Calculated results with some random noise added

4H-silicon carbide, fluorine substituting for carbon complexed with vanadium substituting for silicon
functional: approximate DFT-HSE06
remark: F_C–vanadium_Si(+4) may not be converged
transition level below conduction band (+4/+3): 3.09 eV

polar orthorhombic HfO2, one Al atom in place of a host Hf atom in the first coordination shell of Al on the Hf sublattice
functional: approximate HSE06
binding energy (positive if they attract) (Al_Hf(-1) + Al_Hf(-1) → Al_Hf–Al_Hf(-2)): 0.16 eV

monoclinic ZrO2 [P21/c], C occupying one O site immediately neighbouring Y at a site normally held by Zr
functional: approximate HSE06
complex binding energy, C_O(-2) + Y_Zr(-1) → C_O–Y_Zr(-3): -1.17 eV